Surrogate-model predictions:

ML-hybrid DFT (HSE06) run on C6H4CuN5 (space group P-1) finished: estimated band gap = 3.16 eV
ML-hybrid DFT (HSE06) run on tricobalt diphosphide (space group C2, monoclinic) finished: estimated band gap = 0.00 eV
ML-HSE06 with spin-orbit coupling run on ordered SnTe0.25Se0.75 (space group P1, triclinic) finished: estimated band gap = 0.59 eV
ML-hybrid DFT (HSE06) run on Al2WO6 (space group P-31m, trigonal) finished: estimated band gap = 3.81 eV
ML-hybrid DFT (HSE06) run on BaVP2O7 (space group P21/c, monoclinic) finished: estimated band gap = 4.11 eV
ML-hybrid DFT (HSE06) run on Cs4BiSbO5 (space group P-1, triclinic) finished: estimated band gap = 3.43 eV
ML-hybrid DFT (HSE06) run on YAsTe4 (space group Pna21, orthorhombic) finished: estimated band gap = 0.67 eV
ML-hybrid DFT (HSE06) run on Ca3Mg3TeWO12 (space group R-3m, rhombohedral) finished: estimated band gap = 4.40 eV
ML-GW (G0W0@r2SCAN) run on sulfur(VI) oxide (space group R3c, rhombohedral) finished: estimated band gap = 9.74 eV
ML-hybrid DFT (HSE06) run on C13H18N2OSe (space group Cc) finished: estimated band gap = 3.91 eV
ML-hybrid DFT (HSE06) run on Cs3IO4 (space group Imm2, orthorhombic) finished: estimated band gap = 3.95 eV
ML-hybrid DFT (HSE06) run on Li2Bi(CO3)(AsO4) (space group P21/m, monoclinic) finished: estimated band gap = 5.07 eV
ML-hybrid DFT (HSE06) run on Ca2Mg3SiAs4 (space group C222) finished: estimated band gap = 0.78 eV
ML-DD-r2SCANH with spin-orbit coupling run on SrZr2O5 (space group Cmcm, orthorhombic) finished: estimated band gap = 6.78 eV
ML-hybrid DFT (HSE06) run on CoHf3Pd3TaO16 (space group P1) finished: estimated band gap = 2.34 eV
ML-hybrid DFT (HSE06) run on K2NaTaNb2Co3O12 (space group P21/c, monoclinic) finished: estimated band gap = 2.96 eV
ML-hybrid DFT (HSE06) run on CaPbTiSnS6 (space group P212121, orthorhombic) finished: estimated band gap = 1.42 eV
ML-hybrid DFT (HSE06) run on LaAgTe2 (space group R-3m) finished: estimated band gap = 1.78 eV
ML-hybrid DFT (HSE06) run on Cd(NH3)2Br2 (space group C2/m, monoclinic) finished: estimated band gap = 4.41 eV
ML-hybrid DFT (HSE06) run on BaAg2SiS4 (space group C2/m, monoclinic) finished: estimated band gap = 2.18 eV
ML-hybrid DFT (HSE06) run on Sr3Ga2P4 (space group Pnnm, orthorhombic) finished: estimated band gap = 1.15 eV
ML-hybrid DFT (HSE06) run on Ca3TaAs3O (space group Pnma, orthorhombic) finished: estimated band gap = 1.83 eV
ML-hybrid DFT (HSE06) run on Tl4TeBr2 (space group I-42d, tetragonal) finished: estimated band gap = 1.70 eV
ML-hybrid DFT (HSE06) run on V3Zn3Mo4O16 (space group P6322, hexagonal) finished: estimated band gap = 1.59 eV
ML-hybrid DFT (HSE06) run on Y2(CO3)3 (space group I213) finished: estimated band gap = 7.71 eV
ML-hybrid DFT (HSE06) run on TaB6N6 (space group Pmm2, orthorhombic) finished: estimated band gap = 0.19 eV
ML-hybrid DFT (HSE06) run on GdBi16ScAs6Te18 (space group P1, triclinic) finished: estimated band gap = 0.69 eV
ML-hybrid DFT (HSE06) run on CsAgBe2F6 (space group C2/c) finished: estimated band gap = 5.34 eV
ML-DD-r2SCANH with spin-orbit coupling run on VInCuSbS4 (space group P4/mmm) finished: estimated band gap = 0.47 eV
ML-hybrid DFT (HSE06) run on Rb2NiAuO4 (space group Amm2, orthorhombic) finished: estimated band gap = 2.67 eV
ML-hybrid DFT (HSE06) run on Bi7TaW12O48 (space group P1, triclinic) finished: estimated band gap = 1.02 eV
ML-hybrid DFT (HSE06) run on RaSrGa4O8 (space group Imm2, orthorhombic) finished: estimated band gap = 4.80 eV